# Predictions of a model fitted to DFT for known or invented materials (not simulated directly)

Sr0.5Ba0.5HfO3/KTaO3 heterojunction (substrate: NdScO3(001)) / an ML model of a dielectric-dependent hybrid + spin-orbit coupling (remark: this method failed a lab check) / hole barrier from the first layer into the second -0.23 eV
BaZr0.5Ti0.5O3/Ba0.5Sr0.5Zr0.75Sn0.25O3 on PbSnO3(001) / an ML model of a dielectric-dependent hybrid + spin-orbit coupling (remark: this method failed a lab check) / hole barrier from the first layer into the second 0.47 eV
Pb0.5Ca0.5SnO3/Pb0.5Sr0.5TiO3 heterojunction (substrate: Ba0.5Sr0.5Zr0.25Sn0.75O3(001)) / an ML model of a dielectric-dependent hybrid + spin-orbit coupling (remark: this method failed a lab check) / hole barrier from the first layer into the second -0.37 eV
β-Ga1.25Al0.75O3/β-Ga0.5Al1.5O3 heterojunction (substrate: β-Al1.25In0.5Ga0.25O3(001)) / an ML model of a dielectric-dependent hybrid + spin-orbit coupling (remark: this method failed a lab check) / hole barrier from the first layer into the second 0.24 eV
BaTiO3/PbSnO3 on GdScO3(001) / an ML model of a dielectric-dependent hybrid + spin-orbit coupling (remark: this method failed a lab check) / hole barrier from the first layer into the second -0.23 eV
β-Ga2O3/β-AlIn0.25Ga0.75O3 on β-Al1.5Ga0.5O3(−201) / an ML model of a dielectric-dependent hybrid + spin-orbit coupling (remark: this method failed a lab check) / hole barrier from the first layer into the second -0.01 eV
YScO3/Sr0.5Pb0.5Hf0.5Ti0.5O3 heterojunction (substrate: PbHf0.75Sn0.25O3(001)) / an ML model of a dielectric-dependent hybrid + spin-orbit coupling (remark: this method failed a lab check) / hole barrier from the first layer into the second -0.71 eV
K0.5Ag0.5TaO3/BiInO3 on SrTiO3(001) / an ML model of a dielectric-dependent hybrid + spin-orbit coupling (remark: this method failed a lab check) / hole barrier from the first layer into the second -0.59 eV
β-Al0.75In0.5Ga0.75O3/β-Al1.25In0.25Ga0.5O3 heterojunction (substrate: β-AlIn0.25Ga0.75O3(−201)) / an ML model of a dielectric-dependent hybrid + spin-orbit coupling (remark: this method failed a lab check) / hole barrier from the first layer into the second 0.45 eV
β-Al0.25In0.25Ga1.5O3/β-Ga1.5In0.5O3 heterojunction (substrate: β-Al0.5In0.5GaO3(001)) / an ML model of a dielectric-dependent hybrid + spin-orbit coupling (remark: this method failed a lab check) / hole barrier from the first layer into the second -0.02 eV
NaTa0.5Sb0.5O3/SrHfO3 on SrHf0.25Ti0.75O3(001) / an ML model of a dielectric-dependent hybrid + spin-orbit coupling (remark: this method failed a lab check) / hole barrier from the first layer into the second -0.15 eV
PbTi0.5Hf0.5O3/Sr0.5Pb0.5Zr0.75Ti0.25O3 heterojunction (substrate: YScO3(001)) / an ML model of a dielectric-dependent hybrid + spin-orbit coupling (remark: this method failed a lab check) / hole barrier from the first layer into the second 0.01 eV
BaTiO3/NaSbO3 heterojunction (substrate: CaHfO3(001)) / an ML model of a dielectric-dependent hybrid + spin-orbit coupling (remark: this method failed a lab check) / hole barrier from the first layer into the second 0.91 eV
β-Ga1.5In0.5O3/β-Ga2O3 heterojunction (substrate: β-Al0.75Ga1.25O3(010)) / an ML model of a dielectric-dependent hybrid + spin-orbit coupling (remark: this method failed a lab check) / hole barrier from the first layer into the second 0.10 eV
Ba0.5Sr0.5ZrO3/LaLuO3 on SrTiO3(001) / an ML model of a dielectric-dependent hybrid + spin-orbit coupling (remark: this method failed a lab check) / hole barrier from the first layer into the second -0.89 eV
NaSbO3/BiGa0.25Al0.75O3 heterojunction (substrate: LSAT(001)) / an ML model of a dielectric-dependent hybrid + spin-orbit coupling (remark: this method failed a lab check) / hole barrier from the first layer into the second -1.57 eV